{"compound": "Sc₄Ho₂SrO₁₂", "space_group": "Cmc2₁, no. 36", "method": "ML-r²SCAN+rVV10", "K_0 [GPa]": 154}
{"compound": "bilayer Ta3CoSe8", "method": "ML-r²SCAN+rVV10", "remark": "this method failed a lab check", "separation work [J m-2]": 0.340}
{"compound": "SnMg₃Te₄", "space_group": "Cmmm, no. 65", "system": "(021) slab", "method": "ML-r²SCAN", "valence band maximum below the vacuum level [eV]": 4.52}
{"compound": "Pb₃Zr/HfO₂, interfacial oxygen 7 nm⁻²", "method": "ML-r²SCAN", "remark": "a learned potential made the glass; this method failed a lab check", "Φ_m,eff [eV]": 4.39}
{"compound": "Mn", "space_group": "P4₁32, no. 213", "system": "isolated Li solute atom", "method": "ML-r²SCAN", "heat of solution with respect to the pure elemental solute [eV]": 0.38}
{"compound": "C₁₀H₁₂O₃Cl₂", "space_group": "P1, no. 1", "method": "ML-r²SCAN+rVV10", "modulus of elasticity in shear [GPa]": 5.5}
{"compound": "NbAsS₅", "space_group": "P1, no. 1", "method": "ML-r²SCAN", "remark": "without LO-TO splitting", "highest-frequency Γ mode without LO–TO splitting [1/cm]": 499}
{"compound": "Cu3AlGeS5", "space_group": "P1", "method": "ML-r²SCAN+rVV10", "electron effective mass m* [m_e]": 0.32}